Output of a DFT surrogate for known or invented materials

When a substitutional Li impurity at the Mg site in Ge1 Mg15 S8 Se8 (No. 42) is calculated with ML-HSE06 (remark: further charges may be stable), the transition level above valence band (0/-1) is 0.7 eV.
When an isolated Al impurity in Bi (No. 166) is calculated with ML-r²SCAN+rVV10, the heat of solution from its element is 0.8 eV.